Estimates, from a fitted model

For each compound: ML-estimated low-frequency dielectric constant; ML-estimated enthalpy of formation [eV/atom]
Fm-3m PbTe0.92Se0.08 383, -0.37
Sr2CBr2O3 8.4, -2.50
Ba1.8048Sr0.1152Nd0.04Ce0.04MgGe2O7 8.9, -2.74
Pnma CsSc(TeO3)2 11.9, -2.03
CoSb1.8As0.2O4 11.0, -1.44
VAgNiO4 9.2, -1.63
BiO3 18.9, -0.72
LiTa0.9Nb0.1O3 44.5, -2.93
PbTi0.73Hf0.27O3 187, -2.57
Mn2Mo3S8 13.7, -0.93
Fd-3m CoSc2S4 13.9, -1.67
Ba3Te2P4O19 8.7, -2.51
Dy6Cr2WO15 17.1, -3.34
La2SiSeO4 15.9, -3.38
I41/amd PtS2O4 5.8, -0.98
P-421m Ba2NiGe2O7 8.9, -2.40
BaLu2Mn2Ga2O11 17.3, -2.75
Zr3SnO8 22.2, -3.34
Cs3Na3AlF9 7.0, -3.28
Ca0.95Sr0.05MnO3 40.2, -2.58
K3Mg2Sn5S3N7 10.6, -0.55
Sr5SnGe3PtO15 12.8, -2.45
Ca2Cu3Br2O4 8.2, -1.73
Cd5Br2S4 11.8, -0.82
Ca4ScAl3O10 11.7, -3.48
Mg4Sb2O9 9.1, -2.50
Ba3NaTm3Ge6O20 10.8, -2.77
Zn2LuAsO6 11.5, -2.29
NiNbO2N 21.2, -1.65
KYMgWO6 17.0, -2.92
Tb4Si2Se3O7 14.3, -3.14
P-1 BiZnO(AsO4) 15.5, -1.55